rhombohedral ZrNb₂Fe₄Rh(10-11) surface (space group R3m)
functional: ML-r²SCAN
surface energy: 2.45 J/m^2

monoclinic SrRhAl(100) surface (space group C2/m)
functional: ML-r²SCAN
surface energy: 0.58 J/m^2

orthorhombic V₂Ni₃Ru₃(110) surface (space group Pmmm)
functional: ML-r²SCAN
surface energy: 2.85 J/m^2

cubic Cs₂MoSe₂O₁₀(110) surface (space group F-43m)
functional: ML-r²SCAN+rVV10
surface energy: 0.30 J/m^2

hexagonal RuWC₂(10-12) surface (space group P6₃/mmc)
functional: ML-r²SCAN
surface energy: 3.22 J/m^2

Zn6AlB8O3 (space group P-3m1), (01-13) surface
functional: ML-r²SCAN
surface energy: 1.43 J/m^2

Al3Zn5 (space group Cmmm), (010) surface
functional: ML-r²SCAN
surface energy: 0.83 J/m^2

monoclinic InAgHg₂Mo₉Se₁₅(010) surface (space group Cm)
functional: ML-r²SCAN
surface energy: 0.30 J/m^2